Crystal, Method, Remark, Effective work function [eV]
CoCu on amorphous SiO2, ML-DFT-r2SCAN, a learned potential made the glass; this method failed a lab check, 4.1
amorphous HfO₂ with a Tc₃Cr overlayer, ML-DFT-r2SCAN, a learned potential made the glass; this method failed a lab check, 4.0
AuTi on amorphous Al2O3 with 4.5 O/nm² between them, ML-DFT-r2SCAN, a learned potential made the glass; this method failed a lab check, 4.3
amorphous Al₂O₃ with a TaSc overlayer, ML-DFT-r2SCAN, a learned potential made the glass; this method failed a lab check, 3.5
Ni3Zr on amorphous ZrO2 with 7 O/nm² between them, ML-DFT-r2SCAN, a learned potential made the glass; this method failed a lab check, 4.2
amorphous ZrO₂ with a crystalline NbTaN₂ overlayer, ML-DFT-r2SCAN, a learned potential made the glass; this method failed a lab check, 3.9
amorphous ZrO₂ with a Be₃V overlayer, ML-DFT-r2SCAN, a learned potential made the glass; this method failed a lab check, 3.8
Ti3Nb on amorphous SiO2, ML-DFT-r2SCAN, a learned potential made the glass; this method failed a lab check, 3.8
amorphous HfO₂ with a Ba₃Ag overlayer, ML-DFT-r2SCAN, a learned potential made the glass; this method failed a lab check, 3.2
crystalline Ti3ZnN4 on amorphous Al2O3, ML-DFT-r2SCAN, a learned potential made the glass; this method failed a lab check, 3.5
amorphous HfO₂ with a largely disordered Ti₃Zr overlayer, ML-DFT-r2SCAN, a learned potential made the glass; this method failed a lab check, 3.6
amorphous Al₂O₃ with a ZnCu overlayer, ML-DFT-r2SCAN, a learned potential made the glass; this method failed a lab check, 3.9
amorphous Al₂O₃ with an AuW overlayer, ML-DFT-r2SCAN, a learned potential made the glass; this method failed a lab check, 4.6
"amorphous HfO₂ with a largely disordered AlBe overlayer, with 2 interfacial O atoms per nm²", ML-DFT-r2SCAN, a learned potential made the glass; this method failed a lab check, 3.6
"amorphous ZrO₂ with a crystalline La overlayer, with 7 interfacial O atoms per nm²", ML-DFT-r2SCAN, a learned potential made the glass; this method failed a lab check, 3.5
amorphous SiO₂ with a Re₃Pd overlayer, ML-DFT-r2SCAN, a learned potential made the glass; this method failed a lab check, 4.4